Surrogate-model predictions

* AuZn(111) [Pm-3m] deposited on InS(010) [Pnnm]: ML-r²SCAN+rVV10 (remark: this method failed a lab check: work of separation) work per unit area to separate the interface into two free surfaces 1.1 J m-2
* AcH2(110) [Fm-3m] deposited on Zr3Te(110) [I-4]: ML-r²SCAN+rVV10 work per unit area to separate the interface into two free surfaces 2 J m-2
* Nb3Au(100) [Pm-3n] deposited on HfZrO4(001) [P2_1] [ferroelectric hafnia (100)]: ML-r²SCAN+rVV10 (remark: this method failed a lab check: work of separation) work per unit area to separate the interface into two free surfaces 2.7 J m-2
* TmAu(110) [Pm-3m] deposited on KDyS2(0001) [R-3m]: ML-r²SCAN+rVV10 (remark: this method failed a lab check: work of separation) work per unit area to separate the interface into two free surfaces 0.3 J m-2
* Co2MnGa(100) [Fm-3m] deposited on RbLuS2(0001) [R-3m]: ML-r²SCAN+rVV10 (remark: this method failed a lab check: work of separation) work per unit area to separate the interface into two free surfaces 0.4 J m-2
* Ni(100) [Fm-3m] deposited on SrMg(111) [Pm-3m]: ML-r²SCAN+rVV10 work per unit area to separate the interface into two free surfaces 2.7 J m-2
* Pm-3m TiRu(111) on R-3c Ga2O3(01-12): ML-r²SCAN+rVV10 (remark: this method failed a lab check: work of separation) work per unit area to separate the interface into two free surfaces 3.2 J m-2
* LaCu2(0001) [P6/mmm] deposited on Ir3Si4(100) [Pnma]: ML-r²SCAN+rVV10 work per unit area to separate the interface into two free surfaces 3.2 J m-2
* Cmcm YGe3(010) on Fd-3m Ti2C(100): ML-r²SCAN+rVV10 work per unit area to separate the interface into two free surfaces 2.8 J m-2
* ZnAs2(100) [P2_1/c] deposited on CoAsS(010) [Pca2_1]: ML-r²SCAN+rVV10 work per unit area to separate the interface into two free surfaces 1 J m-2
* Sr(111)/aluminium diboride-type ScB2(10−11): ML-r²SCAN+rVV10 (remark: this method has passed no lab check, and failed one on pairs that react) reversible work per unit area to separate the interface into two free surfaces 1.6 J m-2
* Tl(0001)/CuAl2-type Ni2B(101): ML-r²SCAN+rVV10 (remark: this method has passed no lab check, and failed one on pairs that react) reversible work per unit area to separate the interface into two free surfaces 2.1 J m-2
* Lu2Ti2O7(100) [Fd-3m] deposited on Sr4As2O(001) [I4/mmm]: ML-r²SCAN+rVV10 work per unit area to separate the interface into two free surfaces 0.9 J m-2
* Ti(0001) [P6_3/mmc] deposited on NdCd(111) [Pm-3m]: ML-r²SCAN+rVV10 work per unit area to separate the interface into two free surfaces 2.8 J m-2
* NiB(010) [Cmcm] deposited on B13C2(01-15) [R-3m]: ML-r²SCAN+rVV10 work per unit area to separate the interface into two free surfaces 2.6 J m-2
* Gd2BiO2(001) [I4/mmm] deposited on PbTiO3(110) [Pm-3m]: ML-r²SCAN+rVV10 (remark: this method failed a lab check: work of separation) work per unit area to separate the interface into two free surfaces 2.4 J m-2
* Pd3P2S8(0001) [P-3m1] deposited on SrZn2P2(0001) [P-3m1]: ML-r²SCAN+rVV10 work per unit area to separate the interface into two free surfaces 0.2 J m-2
* Bi(0001) [R-3m] deposited on Si(100) [Fd-3m]: ML-r²SCAN+rVV10 (remark: this method failed a lab check: work of separation) work per unit area to separate the interface into two free surfaces 0.9 J m-2
* R-3 BaSnF6(11-20) on I4/mmm Ca2ZnN2(001): ML-r²SCAN+rVV10 work per unit area to separate the interface into two free surfaces 0.7 J m-2
* Li(110) [Im-3m] deposited on MgBr2(0001) [P-3m1]: ML-r²SCAN+rVV10 (remark: this method failed a lab check: work of separation) work per unit area to separate the interface into two free surfaces 0.3 J m-2
* VN(100) [Fm-3m] deposited on InPS4(100) [I-4]: ML-r²SCAN+rVV10 (remark: this method failed a lab check: work of separation) work per unit area to separate the interface into two free surfaces 0.5 J m-2
* Ir(111)/fluorite-type CoSi2(110): ML-r²SCAN+rVV10 (remark: this method has passed no lab check, and failed one on pairs that react) reversible work per unit area to separate the interface into two free surfaces 4.5 J m-2
* CuAlO2(01-12) [R-3m] deposited on AlInAs2(112) [P-4m2] [zincblende (110)]: ML-r²SCAN+rVV10 work per unit area to separate the interface into two free surfaces 0.9 J m-2
* CoAl(110) [Pm-3m] deposited on YPt3(110) [Pm-3m]: ML-r²SCAN+rVV10 work per unit area to separate the interface into two free surfaces 4.7 J m-2